crystal, space group, theory, remark, top zone-centre optical mode [cm-1]
BiSe2, Pm, ML-r2SCAN+rVV10, without LO-TO splitting, 245